Approximate values from a learned model for real and hypothetical materials (not first-principles results):

## HfMnRh4Zn2 (space group P4/mmm)
ML-r²SCAN results
unscreened plasma frequency: 3.2 eV